Estimated by a model fitted to DFT

monoclinic Ni3Sn4(20-1)/orthorhombic ZrGeTe4(010); estimated r²SCAN+rVV10 (remark: this method failed a lab check: work of separation); work per unit area to separate the interface into two free surfaces: 0.64 J/m2
P4/mmm MnIr(110) on R-3m Sr2NI(0001); estimated r²SCAN+rVV10 (remark: this method failed a lab check: work of separation); work per unit area to separate the interface into two free surfaces: 0.55 J/m2